Estimated by a model fitted to DFT

With ML-estimated r²SCAN+rVV10, we obtain for Cmcm ZrTe5(010) on F-43m BeTe(111)A (remark: this method failed a lab check: work of separation) an ideal work of separation of 0.38 J/m2.

With ML-estimated r²SCAN+rVV10, we obtain for the CuAu (001)/HoS (100) interface an ideal work of separation of 2.07 J/m2.

With ML-estimated r²SCAN+rVV10, we obtain for the Pt2B (0001)/ZnO (10-10) interface (remark: this method failed a lab check: work of separation) an ideal work of separation of 1.89 J/m2.

Calculations on I4/mcm V5Si3(100) on Pm-3m BaMoO3(100) with ML-estimated r²SCAN+rVV10 yield an ideal work of separation of 3.66 J/m2.